Properties predicted by machine learning for known or invented materials (not first-principles results).

We ran ML-r2SCAN+rVV10 on Zn4Te3Cl2 (P21) and found that its Young's modulus of elasticity is 41.9 GPa.
When Mg$_3$Pt$_2$In (#227) is calculated with ML-DFT-r2SCAN, the net magnetization is 0.000 μ_B/atom.
When CuPdRhS$_4$ (#74) is calculated with ML-r2SCAN shifted to the HSE06 gap, the direct absorption onset at α = 10 μm⁻¹ is 1.30 eV.
When Th$_6$Mn$_{23}$ (#225) is calculated with ML-DFT-r2SCAN, the ε$_2$ at 5 eV excluding the intraband (Drude) term is 8.19.
We ran ML-DFT-r2SCAN on CuTi$_2$S$_4$ (#12) and found that its transport spin polarization is 32 %.
We ran ML-DFT-r2SCAN on Y3CuRh3 (C2/m) and found that its ε$_2$ at 1.5 eV excluding the intraband (Drude) term is 26.6.
We ran ML-r2SCAN+rVV10 on ZrTe$_2$(0001) on Pd$_7$Se$_4$(110) and found that its V$_{CPD}$ is 0.05 eV.
We ran ML-r2SCAN+rVV10 on InNbO$_4$(11$\bar{1}$) on HgCdTe$_2$(001) [zincblende (100)] and found that its shortest nearest-neighbour distance across the interface is 2.47 Å.